Neural-network predictions for known or invented materials (not simulated directly).

Calculations on UVTi2 (Pnma) with ML-r2SCAN, quasi-harmonic to first order yield a r²SCAN orientation-averaged coefficient of linear thermal expansion at 300 K of 8.8 ×10⁻⁶ K⁻¹.